Estimates, from a fitted model

For each compound: ML-estimated band gap [electron volts]; ML-estimated static dielectric constant; ML-estimated formation energy [eV per atom]
Zr0.99Os0.01S2 | 1.78 30.7 -1.76
Rb0.12Cs0.88PbF3 | 4.51 19.5 -2.60
InTeBiSe2 | 0.58 58 -0.40
Ta2Tl3CuS12 | 1.26 15.6 -0.56
Fe1.95Co0.05O3 (R-3c) | 2.11 22.8 -1.70
Ba3Sb4S9 | 2.02 27.0 -1.13
TbV0.98P0.02O4 | 3.61 10.8 -3.19
Cs2.1K0.9SmBr6 | 5.03 7.2 -2.18
ScBi2Te3 | 0.15 63 -0.61
F3H6Sb4V6 | 0.90 13.4 -0.82
B10.8Sb1.2Se | 2.76 9.1 -0.18
K3Nb2As0.9Si0.1Se11 | 1.51 11.7 -0.79
La1.94Sm0.06CrO6 | 2.36 15.2 -2.99
Cs4SnPb3Br12 | 2.05 26.7 -1.40
HCuN | 2.34 7.4 0.18
Rb0.2Cs0.8MnP (P4/nmm, #129) | 1.17 12.0 -0.61